| formula | space group | method | heat of formation [eV/atom] |
|---|---|---|---|
| intermetallic Ti2AuZn6 | Cmmm | ML-r2SCAN | -0.20 |
| intermetallic Ti3Zn2Bi3 | I4/mcm | ML-r2SCAN | -0.14 |
| bismuth titanium sulfide (BiTiS) | P213 | ML-r2SCAN | -0.79 |
| NiCoAl8Ti4Ca2 | P4/mmm | ML-r2SCAN | -0.40 |
| Ba2RhZn3 | Fmmm | ML-r2SCAN | -0.25 |
| intermetallic La6Sc3Al5Au6 | P2/c | ML-r2SCAN | -0.72 |
| europium manganese oxide (EuMn7O12) | Im-3 | ML-r2SCAN+U | -2.22 |
| FeNiSmCdO6 | R3 | ML-r2SCAN+U | -1.92 |